Estimates from a network trained on simulations for possibly hypothetical materials (not calculations):

We ran ML-DFT-r2SCAN on the (010) monoclinic KNbB2O6 surface (space group #9) (from the bulk band edges) and found that its valence band maximum below the vacuum level is 7.33 eV. We ran ML-DFT-r2SCAN on the (010) orthorhombic Sr3CaSn2 surface (space group #72) (from the bulk band edges) and found that its valence band maximum below the vacuum level is 2.44 eV. When the (100) orthorhombic thallium tungstate surface (space group #62) (from the bulk band edges) is calculated with ML-DFT-HSE06, the valence band maximum below the vacuum level is 6.53 eV. When the (116) surface of In2AlAs3 (space group I-4m2) (from the bulk band edges) is calculated with ML-DFT-HSE06, the valence band maximum below the vacuum level is 5.33 eV. We ran ML-r2SCAN+U on the (100) cubic Ba2CoMoO6 surface (space group #225) (from the bulk band edges) and found that its valence band maximum below the vacuum level is 3.55 eV. We ran ML-r2SCAN+U on the (100) monoclinic TeAl4B2O10 surface (space group #14) (from the bulk band edges) and found that its valence band maximum below the vacuum level is 6.03 eV. We ran ML-DFT-HSE06 on the (10-11) rhombohedral Zn2TeSe surface (space group #160) (from the bulk band edges) and found that its valence band maximum below the vacuum level is 5.74 eV. When the (100) monoclinic C4H8N2O3 surface (space group #14) (from the bulk band edges) is calculated with ML-r2SCAN+rVV10, the valence band maximum below the vacuum level is 5.88 eV. We ran ML-DFT-r2SCAN on the (221) tetragonal Cs3SnF7 surface (space group #127) (from the bulk band edges) and found that its valence band maximum below the vacuum level is 6.85 eV. When the (100) surface of Bi2(SeO4)(TaO3)2 (space group C2/c) (from the bulk band edges) is calculated with ML-DFT-HSE06, the valence band maximum below the vacuum level is 6.60 eV. We ran ML-DFT-HSE06 on the (110) surface of Ag3SbO4 (space group P4122) (from the bulk band edges) and found that its valence band maximum below the vacuum level is 6.27 eV. We ran ML-DFT-r2SCAN on the (010) monoclinic SnTa2O6 surface (space group #8) (from the bulk band edges) and found that its valence band maximum below the vacuum level is 6.20 eV.